## PtZnNi in F-43m
ML-DFT-r2SCAN results
plasma frequency: 5.95 eV

## La₃RhTe₂ in I4/mmm
ML-r2SCAN+rVV10 results
plasma frequency: 2.86 eV

## Sr17AlZn3Cr6Ir6 in P4mm
ML-DFT-r2SCAN results
plasma frequency: 1.62 eV

## B10Pd5Au21 in R3m
ML-DFT-r2SCAN results
plasma frequency: 3.63 eV

## Sr₂Ca₆RhAu in Fm-3m
ML-DFT-r2SCAN results
plasma frequency: 3.10 eV

## ordered Ba₂.₅Sr₀.₅Ag₂ in C2/m
ML-DFT-r2SCAN results
plasma frequency: 2.23 eV

## Y₆Ir₅Cu in Immm
ML-DFT-r2SCAN results
plasma frequency: 4.06 eV

## Zr₃CoCu₂ in Cmmm
ML-DFT-r2SCAN results
plasma frequency: 3.29 eV

## La₂Pd₆In in P-3m1
ML-DFT-r2SCAN results
plasma frequency: 3.82 eV

## DyCr₆Ge₆ in P6/mmm
ML-DFT-r2SCAN results
plasma frequency: 1.89 eV

## GdHfP₃ in I4mm
ML-DFT-r2SCAN results
plasma frequency: 4.54 eV

## Rb₂ScTe₃ in Cmcm
ML-r2SCAN+rVV10 results
plasma frequency: 2.13 eV

## Al₁₁V₆Zn₈CdFe₁₂ in Cmmm
ML-DFT-r2SCAN results
plasma frequency: 2.18 eV

## Ag₆GeF₁₂ in R-3
ML-DFT-r2SCAN results
plasma frequency: 0.50 eV

## Rh₆Li₂C in P4/mmm
ML-DFT-r2SCAN results
plasma frequency: 5.44 eV

## FePt₆In in P4/mmm
ML-DFT-r2SCAN results
plasma frequency: 4.36 eV